Task: estimate the ML-r²SCAN with HSE06 band edges result for a Ti₄P₃/silicon(111) Schottky contact, with B segregation (remark: this method failed a lab check).
Answer: electron barrier 0.40 eV

Task: estimate the ML-r²SCAN with HSE06 band edges result for a rhenium diboride/cadmium sulfide (0001̄) Schottky contact (remark: this method failed a lab check).
Answer: electron barrier 0.35 eV

Task: estimate the ML-r²SCAN with HSE06 band edges result for ScNi2 on Si(111) (remark: this method failed a lab check).
Answer: electron barrier 0.38 eV

Q: What does ML-r²SCAN with HSE06 band edges give for a terbium/3C-SiC(001) Schottky contact (remark: this method failed a lab check; 4f levels left out)?
A: The electron barrier is 0.44 eV.

Q: What does ML-r²SCAN with HSE06 band edges give for a Ti₃Au/silicon(001) Schottky contact, with O segregation (remark: this method failed a lab check)?
A: The electron barrier is 0.31 eV.

Task: estimate the ML-r²SCAN with HSE06 band edges result for a ScRu/indium phosphide (001) Schottky contact (remark: this method failed a lab check).
Answer: electron barrier 0.15 eV

Task: estimate the ML-r²SCAN with HSE06 band edges result for a PtCoO₂/diamond(001) Schottky contact (remark: this method failed a lab check).
Answer: electron barrier 3.66 eV

Q: What does ML-r²SCAN with HSE06 band edges give for a ScPt₃/aluminum nitride (0001) Schottky contact (remark: this method failed a lab check)?
A: The electron barrier is 3.16 eV.

Q: What does ML-r²SCAN with HSE06 band edges give for an Au₂Bi/AlGaN₂(0001̄) Schottky contact (remark: this method failed a lab check)?
A: The electron barrier is 2.68 eV.

Task: estimate the ML-r²SCAN with HSE06 band edges result for a Nb₃Ga₂/6H-SiC(0001) Schottky contact (remark: this method failed a lab check).
Answer: electron barrier 0.87 eV

Q: What does ML-r²SCAN with HSE06 band edges give for a PdCu/InGaAs₂(110) Schottky contact (remark: this method failed a lab check)?
A: The electron barrier is -0.01 eV.

Q: What does ML-r²SCAN with HSE06 band edges give for a ruthenium diboride/germanium(110) Schottky contact (remark: this method failed a lab check)?
A: The electron barrier is 0.54 eV.